According to ML-DFT-PBEsol, HfScO₂ (110) (space group P4/mmm) has a workfunction of 2.5 eV.
At the ML-DFT-r2SCAN level, Ga₂Ni₃Mg (space group P6₃/mmc) shows a B_0 of 135 GPa.
According to ML-r2SCAN+D3, non-crystalline germanium-arsenic-selenium (11 at.% Ge, 37 at.% As and 52 at.% Se) (remark: a learned potential made the glass) has an estimated E_g excluding tail states of 1.7 eV.
According to ML-DFT-HSE06, a Ho-on-Ca substitution in Ti₃Ca₂O₈ (space group R3̄m) (remark: further charges may be stable; 4f levels left out) has a charge-state transition level (1+/0) referenced to the VBM of 3.8 eV.
According to ML-r2SCAN+U and PBEsol+U, Cr₄Co₃TbO₁₂ (space group Im3̄) has a static dielectric constant κ of 21.
According to ML-DD-RSH-CAM, a Cr-on-vanadium substitution in VTiLaO₆ (space group P4mm) (remark: further charges may be stable) has a charge-state transition level (0/1-) referenced to the VBM of 1.7 eV.
According to ML-DFT-r2SCAN, Cd₂SrF₆ (space group P4/mmm) has a B_0 of 85 GPa.
At the ML-r2SCAN+rVV10 level, the Ir(100)–Bi₂Te₃ monolayer interface shows an energy per unit area to separate the interface into unrelaxed slabs of 2.9 J/m².
At the ML-r2SCAN+rVV10 with HSE06 band edges level, La₂TiO₅(001) [Pnma] covered by NbN(100) [Fm3̄m] (remark: this method failed a lab check) shows a barrier height Φ_Bn of 0.8 eV.
According to ML-DFT-r2SCAN, a VH₂/β-Ga₂O₃(001) Schottky junction has an interface energy of 1.2 J/m².
According to ML-r2SCAN+rVV10, amorphous La52In25Al15Zn8 oxide (remark: a learned potential made the glass) has a mass per unit volume of 6.0 g/cc.
At the ML-DFT-HSE06 level, MnSr₂TeO₆ (121) (space group I4/m) (from the bulk band edges) shows an ionization potential of 4.9 eV.
At the ML-DFT-HSE06 level, YScSi₁₂Ag₆O₃₀ (space group Pm) shows an estimated E_g of 3.9 eV.
At the ML-HSE06 + SOC level, the In₀.₃₇₅Ga₀.₆₂₅As₀.₂₅Sb₀.₇₅–Al₀.₆₂₅Ga₀.₃₇₅P₀.₂₅Sb₀.₇₅ heterointerface on a (001) In₀.₃₇₅Al₀.₆₂₅Sb substrate (remark: this method failed a lab check) shows a conduction-band edge of the second layer above that of the first layer of 0.6 eV.
According to an ML model of a dielectric-dependent hybrid + SOC, BaTiO3/AgTa0.5Sb0.5O3 on LaAl0.75Sc0.25O3(001) (remark: this method failed a lab check) has a conduction-band edge of the second layer above that of the first layer of 0.6 eV.
At the ML-DFT-r2SCAN level, Y₃Li₂CsS₆ (space group C2) shows a B_0 of 45 GPa.
According to ML-DFT-r2SCAN, amorphous cobalt-strontium-silicon (51 at.% Co, 19 at.% Sr and 30 at.% Si) (remark: a learned potential made the glass) has a formation energy per atom (E_form) of -0.1 eV per atom.
According to ML-DFT-r2SCAN, the (331) surface of Zn2HfGa (space group Fm-3m) has a workfunction of 4.3 eV.
At the ML-DFT-r2SCAN level, YAlF6 (space group R-3) shows a G of 23 GPa.
According to ML-r2SCAN with HSE06's shift, non-crystalline Ga₂₂.₄Si₉.₉Al₅.₇O₆₂ (remark: a learned potential made the glass; this method failed a lab check) has an estimated Tauc optical gap of 4.1 eV.
At the ML-r2SCAN with HSE06 band edges level, interstitial Ba in Ba2HfO4 (space group I4/mmm) (in the growth that favours it most) (remark: further charges may be stable) shows a formation energy with the Fermi level at midgap of 2.4 eV.
At the ML-r2SCAN+rVV10 with HSE06 band edges level, CdZnTe₂(001) [P4̄m2] [zincblende (100)] covered by ZrTe₂(0001) [P3̄m1] (remark: this method failed a lab check) shows a barrier height Φ_Bn of 1.6 eV.
According to ML-DFT-r2SCAN, non-crystalline nickel-hafnium-nitrogen (42 at.% Ni, 37 at.% Hf and 21 at.% N) (remark: a learned potential made the glass) has a mass per unit volume of 11.6 g/cc.
At the ML-DFT-HSE06 level, the (110) surface of Na3POSe3 (space group Cmc21) (from the bulk band edges) shows an ionization potential of 5.8 eV.